Estimated by a model fitted to DFT

Q: What does ML-estimated r2SCAN+rVV10 give for MnSb(101̄0) grown on Hf₃Te₂(001)?
A: The work of separation is 0.29 J/m².

Task: estimate the ML-estimated r2SCAN+rVV10 result for GaTe(201̄) grown on orthorhombic SrZrO₃(010).
Answer: work of separation 0.36 J/m²

Task: estimate the ML-estimated r2SCAN+rVV10 result for the Zr(0001)–LiCl(110) interface (remark: this method failed a lab check: a work of adhesion's change between two substrates).
Answer: work of separation 0.86 J/m²

Task: estimate the ML-estimated r2SCAN+rVV10 result for PtCoO₂(0001) grown on KSnAs(101̄0) (remark: this method failed a lab check: work of separation).
Answer: work of separation 2.71 J/m²